Approximate values: calculated results with some random noise added.

The conduction-band edge of arsenene above that of SnSe2 for an arsenene/SnSe2 heterobilayer, according to approximate r2SCAN+rVV10 with HSE06 band edges, is 1.4 eV.
Property: conduction-band edge of WTe2 above that of PtTe2; system: a WTe2/PtTe2 heterobilayer; approximate r2SCAN+rVV10 with HSE06 band edges value: 0.43 eV.
The value we adopt for the approximate r2SCAN+rVV10 with HSE06 band edges conduction-band edge of PtSSe above that of PdS2 of PtSSe on PdS2 is about 0.19 eV.
Next is In2Se3-tet on MoSi2N4, where approximate r2SCAN+rVV10 with HSE06 band edges puts the conduction-band edge of In2Se3-tet above that of MoSi2N4 at about -0.56 eV.
The approximate r2SCAN+rVV10 with HSE06 band edges conduction-band edge of MoS2 above that of PbI2 for a MoS2/PbI2 heterobilayer is -0.2 eV.
Approximate r2SCAN+rVV10 with HSE06 band edges puts the conduction-band edge of WS2 above that of SnSe2 for a WS2/SnSe2 heterobilayer at 1.06 eV.
For reference, the approximate r2SCAN+rVV10 with HSE06 band edges conduction-band edge of HfS3 above that of MoSTe for a HfS3/MoSTe heterobilayer (remark: unreliable, as it has next to no gap) is about -1.0 eV.
The approximate r2SCAN+rVV10 with HSE06 band edges value of the conduction-band edge of MoO3 above that of PtO2 for a MoO3/PtO2 heterobilayer is -1.9 eV.
Our approximate r2SCAN+rVV10 with HSE06 band edges estimate of the conduction-band edge of MoSTe above that of WSi2N4 for a MoSTe/WSi2N4 heterobilayer is about 0.57 eV.
The conduction-band edge of WTeS above that of MoTeSe for a WTeS/MoTeSe heterobilayer, according to approximate r2SCAN+rVV10 with HSE06 band edges, is 0.2 eV.
The short answer is that the approximate r2SCAN+rVV10 with HSE06 band edges conduction-band edge of WSSe above that of Mo0.25W0.75S2 for a WSSe/MoxW1−xS2 (x = 0.25) heterobilayer is 0.6 eV.
Approximate r2SCAN+rVV10 with HSE06 band edges conduction-band edge of MoTeSe above that of GaS for MoTeSe on GaS: -0.9 eV.
Estimated conduction-band edge of PtSeS above that of Mo0.25W0.75Te2 for a PtSeS/MoxW1−xTe2 (x = 0.25) heterobilayer (approximate r2SCAN+rVV10 with HSE06 band edges): about -1.09 eV.
Modelling a MgAl2Se4/Bi2Se3 heterobilayer (remark: unreliable, as it has next to no gap) with approximate r2SCAN+rVV10 with HSE06 band edges, one finds that the conduction-band edge of MgAl2Se4 above that of Bi2Se3 is about 1.98 eV.
Method: approximate r2SCAN+rVV10 with HSE06 band edges; property: conduction-band edge of GaS above that of SnSb2Te4; structure: a GaS/SnSb2Te4 heterobilayer; value: about 0.9 eV.
For a HfNI/GaS heterobilayer, the conduction-band edge of HfNI above that of GaS expected from approximate r2SCAN+rVV10 with HSE06 band edges is -0.48 eV.
As for a WSi2N4/PtS2 heterobilayer, the conduction-band edge of WSi2N4 above that of PtS2 with approximate r2SCAN+rVV10 with HSE06 band edges comes out at 1.5 eV.
With exchange and correlation described by approximate r2SCAN+rVV10 with HSE06 band edges, the conduction-band edge of MoTe2 above that of MoSSe for a MoTe2/MoSSe heterobilayer is -0.32 eV.
